Learned estimates of DFT results for materials that may not exist (not first-principles results):

Crystal, Functional, Remark, Estimated Tauc band gap [eV]
Te-Ti-Zr-O glass (cation ratio Te:Ti:Zr = 55:38:7), ML-r2SCAN with HSE06's shift, a learned potential made the glass; this method failed a lab check, 3.62
"tantalum titanium silicon magnesium oxide glass (Ti/(Ta+Ti+Si+Mg) = 0.41, Si/(Ta+Ti+Si+Mg) = 0.09, Mg/(Ta+Ti+Si+Mg) = 0.03)", ML-r2SCAN with HSE06's shift, a learned potential made the glass; this method failed a lab check, 4.31
zinc tantalum silicon lutetium oxide glass (Zn0.76Ta0.12Si0.08Lu0.04O1.28), ML-r2SCAN with HSE06's shift, a learned potential made the glass; this method failed a lab check, 3.33
amorphous Mo65B35 oxide, ML-r2SCAN with HSE06's shift, a learned potential made the glass; this method failed a lab check, 4.02
"Ga-Te-Se glass (38 at.% Te and 24 at.% Se, balance Ga)", ML-r2SCAN with HSE06's shift, a learned potential made the glass; this method failed a lab check, 1.13
"SiSrBON glass (22.2 at.% Si, 16 at.% Sr, 2.9 at.% B, 47.1 at.% O and 11.8 at.% N)", ML-r2SCAN with HSE06's shift, a learned potential made the glass; this method failed a lab check, 5.22
"Se-Te-Ge glass (28 at.% Te and 26 at.% Ge, balance Se)", ML-r2SCAN with HSE06's shift, a learned potential made the glass; this method failed a lab check, 1.12
"tin gallium tungsten oxide glass (Ga/(Sn+Ga+W) = 0.28, W/(Sn+Ga+W) = 0.06)", ML-r2SCAN with HSE06's shift, a learned potential made the glass; this method failed a lab check, 2.78
zinc silicon oxide glass (Si/(Zn+Si) = 0.45), ML-r2SCAN with HSE06's shift, a learned potential made the glass; this method failed a lab check, 3.93
"titanium germanium aluminum hafnium oxide glass (Ge/(Ti+Ge+Al+Hf) = 0.11, Al/(Ti+Ge+Al+Hf) = 0.09, Hf/(Ti+Ge+Al+Hf) = 0.05)", ML-r2SCAN with HSE06's shift, a learned potential made the glass; this method failed a lab check, 4.10
"tungsten lutetium yttrium oxide glass (Lu/(W+Lu+Y) = 0.34, Y/(W+Lu+Y) = 0.09)", ML-r2SCAN with HSE06's shift, a learned potential made the glass; this method failed a lab check, 4.32
scandium strontium oxide glass (Sc0.77Sr0.23O1.385), ML-r2SCAN with HSE06's shift, a learned potential made the glass; this method failed a lab check, 5.29
amorphous Si44Y36La20 oxide, ML-r2SCAN with HSE06's shift, a learned potential made the glass; this method failed a lab check, 6.20
"SiZrON glass (18.7 at.% Si, 18 at.% Zr, 43 at.% O and 20.3 at.% N)", ML-r2SCAN with HSE06's shift, a learned potential made the glass; this method failed a lab check, 3.84
"niobium lanthanum titanium silicon oxide glass (La/(Nb+La+Ti+Si) = 0.21, Ti/(Nb+La+Ti+Si) = 0.11, Si/(Nb+La+Ti+Si) = 0.11)", ML-r2SCAN with HSE06's shift, a learned potential made the glass; this method failed a lab check, 4.34
"hafnium barium titanium oxide glass (Ba/(Hf+Ba+Ti) = 0.32, Ti/(Hf+Ba+Ti) = 0.12)", ML-r2SCAN with HSE06's shift, a learned potential made the glass; this method failed a lab check, 4.73
amorphous As25Bi75, ML-r2SCAN with HSE06's shift, a learned potential made the glass; this method failed a lab check, 0.74
"Se-Te-P glass (22 at.% Te and 5 at.% P, balance Se)", ML-r2SCAN with HSE06's shift, a learned potential made the glass; this method failed a lab check, 1.05
amorphous Co59Ti35Nb6 oxide, ML-r2SCAN with HSE06's shift, a learned potential made the glass; this method failed a lab check, 3.87
"SiAlON glass (33.4 at.% Si, 2.9 at.% Al, 49.1 at.% O and 14.7 at.% N)", ML-r2SCAN with HSE06's shift, a learned potential made the glass; this method failed a lab check, 5.81
"S-Ge-Sb-Te glass (27 at.% Ge, 26 at.% Sb and 7 at.% Te, balance S)", ML-r2SCAN with HSE06's shift, a learned potential made the glass; this method failed a lab check, 0.75
hafnium indium oxide glass (In/(Hf+In) = 0.38), ML-r2SCAN with HSE06's shift, a learned potential made the glass; this method failed a lab check, 4.02
"non-crystalline Na-As-Zr-Sb (22 at.% As, 14 at.% Zr and 12 at.% Sb, balance Na)", ML-r2SCAN with HSE06's shift, a learned potential made the glass; this method failed a lab check, 1.84
amorphous Al64Sr18Mg11Hf7 oxide, ML-r2SCAN with HSE06's shift, a learned potential made the glass; this method failed a lab check, 5.52